Predictions of a model fitted to DFT

ML-r2SCAN+U gives tetragonal Fe2CdO4 [I4_1/a] (remark: without LO-TO splitting) a highest Γ-point phonon frequency of 660 1/cm.